Values estimated by a neural network for possibly hypothetical materials (not first-principles results)

ML-BEEF-vdW, on RPBE's structures gives TbBe₂₁Si₁₄B₆ (123̄2) in P3̄, No. 147 an adsorption energy of OH by BEEF-vdW of -1.51 eV. ML-r2SCAN meta-GGA predicts that Al₂₂B₈Ir₂₁C₇ (121) in P4/n, No. 85 has an adsorption energy of Cl by r2SCAN of -1.74 eV. an ML model of the study of adsorption in HSE06+D4 (starting from r2SCAN's structures) gives SmGaTeO₆ (101̄2) in P3̄1c, No. 163 an adsorption energy of CO by HSE06+D4 of -0.85 eV. ML-r2SCAN meta-GGA gives La₂RuGa (021) in Pban, No. 50 an adsorption energy of O by r2SCAN of -2.59 eV. an ML model of the study of adsorption in HSE06+D4 (starting from r2SCAN+rVV10's structures) predicts that the (010) surface of SnNbO4 in Cmmm has an adsorption energy of CO by HSE06+D4 of -0.29 eV. ML-RPBE gives BiPd₂O₄ (211) in I4₁/a, No. 88 an adsorption energy of H by RPBE of -1.26 eV. ML-RPBE predicts that V₅BiY₄ (011̄2) in R3̄m, No. 166 has an adsorption energy of H by RPBE of -0.88 eV. ML-r2SCAN meta-GGA predicts that Mg₃Zn₁₁ (101̄0) in P6̄m2, No. 187 has an adsorption energy of H by r2SCAN of -0.04 eV. ML-RPBE predicts that the (0001) surface of Sc8ZrSi2N6 in R-3 has an adsorption energy of Cl by RPBE of -2.92 eV. an ML model of the study of adsorption in HSE06 (starting from r2SCAN's structures) gives Ni₂ZnN (010) in Cmcm, No. 63 an adsorption energy of OH by HSE06 of 0.17 eV. ML-RPBE predicts that the (301) surface of Pr2Ti2GaSe4 in I4122 has an adsorption energy of CO by RPBE of -1.34 eV. ML-r2SCAN meta-GGA gives In₂SnS (110) in I4̄2d, No. 122 an adsorption energy of OOH by r2SCAN of 3.41 eV.